Predictions of a model fitted to DFT for possibly hypothetical materials (not first-principles results)

ML-r2SCAN with HSE06's shift run on non-crystalline B–La–O (20.8 at.% B, 19.2 at.% La and 60 at.% O) (remark: a learned potential made the glass; this method failed a lab check) finished: estimated optical band gap E_g from the Tauc plot = 6.1 eV
ML-r2SCAN with HSE06's shift run on non-crystalline GaGeTeSe (atomic ratio Ga:Ge:Te:Se = 18:32:17:33) (remark: a learned potential made the glass; this method failed a lab check) finished: estimated optical band gap E_g from the Tauc plot = 0.8 eV
ML-r2SCAN with HSE06's shift run on non-crystalline Si–B–Ba–Ge–O (19 at.% Si, 10.2 at.% B, 4.4 at.% Ba, 2.9 at.% Ge and 63.5 at.% O) (remark: a learned potential made the glass; this method failed a lab check) finished: estimated optical band gap E_g from the Tauc plot = 6.3 eV
ML-r2SCAN with HSE06's shift run on amorphous Hf51Sc37Zr12 oxynitride with 50% N (remark: a learned potential made the glass; this method failed a lab check) finished: estimated optical band gap E_g from the Tauc plot = 3.2 eV
ML-r2SCAN with HSE06's shift run on non-crystalline Ba–Pb–Nb–O (23.9 at.% Ba, 21.1 at.% Pb, 2.9 at.% Nb and 52.2 at.% O) (remark: a learned potential made the glass; this method failed a lab check) finished: estimated optical band gap E_g from the Tauc plot = 2.7 eV
ML-r2SCAN with HSE06's shift run on amorphous Zr50Y44La6 oxynitride with 35% N (remark: a learned potential made the glass; this method failed a lab check) finished: estimated optical band gap E_g from the Tauc plot = 3.3 eV
ML-r2SCAN with HSE06's shift run on amorphous Hf54Nb46 oxide (remark: a learned potential made the glass; this method failed a lab check) finished: estimated optical band gap E_g from the Tauc plot = 4.3 eV
ML-r2SCAN with HSE06's shift run on non-crystalline Ta–La–Al–O (14.7 at.% Ta, 14.3 at.% La, 5.1 at.% Al and 65.9 at.% O) (remark: a learned potential made the glass; this method failed a lab check) finished: estimated optical band gap E_g from the Tauc plot = 5.1 eV
ML-r2SCAN with HSE06's shift run on non-crystalline Si–Ca–B–O (22.8 at.% Si, 7 at.% Ca, 7 at.% B and 63.2 at.% O) (remark: a learned potential made the glass; this method failed a lab check) finished: estimated optical band gap E_g from the Tauc plot = 7.0 eV
ML-r2SCAN with HSE06's shift run on non-crystalline Al–B–Si–Sr–O (18.8 at.% Al, 11.8 at.% B, 6.3 at.% Si, 2.4 at.% Sr and 60.8 at.% O) (remark: a learned potential made the glass; this method failed a lab check) finished: estimated optical band gap E_g from the Tauc plot = 6.5 eV
ML-r2SCAN with HSE06's shift run on non-crystalline Nb–Y–Zr–Ba–O (16.9 at.% Nb, 5.6 at.% Y, 5.3 at.% Zr, 5.3 at.% Ba and 66.8 at.% O) (remark: a learned potential made the glass; this method failed a lab check) finished: estimated optical band gap E_g from the Tauc plot = 4.5 eV
ML-r2SCAN with HSE06's shift run on non-crystalline Ta–La–O (21.6 at.% Ta, 9.7 at.% La and 68.7 at.% O) (remark: a learned potential made the glass; this method failed a lab check) finished: estimated optical band gap E_g from the Tauc plot = 4.9 eV